Surrogate-model predictions

[ML-r2SCAN+rVV10] orthorhombic V3B4(112)/orthorhombic PtSi(100): separation work = 3.1 J/m2
[ML-r2SCAN+rVV10] cubic ZnSe(110)/cubic InSb(110): separation work = 0.3 J/m2
[ML-r2SCAN+rVV10] TaN(10-10) (P-6m2)/rhombohedral KHoS2(10-11) (remark: this method failed a lab check: work of separation): separation work = 0.4 J/m2
[ML-r2SCAN+rVV10] orthorhombic TiGe2(001)/hexagonal CdSe(0001)B (remark: this method failed a lab check: work of separation): separation work = 0.9 J/m2